ML-r²SCAN on a learned potential's paths predicts that germanium vacancy diffusion in monoclinic Eu₃Al₂Ge₄ (C2/m) (path: the easiest) has a migration barrier of 0.7 eV. ML-GGA-PBEsol gives tetragonal Dy₂CuSn (I4/m) an incompressibility of 72 GPa. ML-r²SCAN+U and HSE06 gives LiSrLaO3 (Pnma) an ε_inf of 3.7. an ML model of the study of a defect (r²SCAN, against HSE06's band edges) predicts that an aluminum-on-cadmium antisite (AlCd) in tetragonal AgCd₂AlS₄ (I4̄2m) (remark: further charges may be stable) has a ΔHf of the defect at EF = E_VBM + Eg/2 in its most favorable growth limit of 0.1 eV. ML-HSE06 on a learned potential's paths predicts that calcium hopping between interstitial positions in orthorhombic Ca₅Sn₂As₆ (Pbam) (ion charge: 2, path: the easiest) has a migration barrier of 0.7 eV. ML-r²SCAN+rVV10 with HSE06 band edges gives the c-BN(110)/tetragonal ZnGeP₂(110) heterojunction a hole barrier from the film into the substrate of -2.0 eV. ML-HSE06 + SOC predicts that the InP/CdTe₀.₃₁₂₅S₀.₆₈₇₅ heterojunction, pseudomorphic on InP(001) (remark: this method failed a lab check) has an electron barrier from the first layer into the second layer of -0.2 eV. ML-r2SCAN meta-GGA predicts that triclinic K₂BSO₄F₃ (P1̄) (at 300 K) has a κL (isotopically pure) of 0.8 W/(m·K).